{"formula": "β-Ga2O3(001) covered by Mn5Si3", "xc": "ML-DFT (r2SCAN)", "interface energy per unit area [J/m²]": 2.71}
{"formula": "Si(110) covered by Nb2Se3", "xc": "ML-DFT (r2SCAN)", "interface energy per unit area [J/m²]": 1.00}
{"formula": "c-BN(110) covered by CoSi", "xc": "ML-DFT (r2SCAN)", "interface energy per unit area [J/m²]": 4.30}
{"formula": "α-Ga2O3(0001) covered by Be", "xc": "ML-DFT (r2SCAN)", "interface energy per unit area [J/m²]": -4.29}